# Neural-network predictions (not calculations)

crystal & symmetry & case & theory & remark & result \\
\hline
F$_5$MoSm$_2$ & Immm & - & ML-r2SCAN+U+rVV10 & without LO-TO splitting & highest zone-center phonon 441 cm-1 \\
Zr6CoRh5 & Immm & (001) surface & ML-DFT-r2SCAN & - & adsorption energy of H by r2SCAN -0.8 eV \\